GaP/Al0.8125In0.1875P interface on a (001) AlAs0.4375P0.5625 substrate; ML-HSE06+SOC (remark: this method failed a lab check); hole barrier from the first layer into the second: 0.55 eV
C2/c SrAl4O7(001) on I-42d CuInSe2(110), fit 2; ML-r2SCAN+rVV10 (remark: this method failed a lab check); work of separation: 0.94 J/m²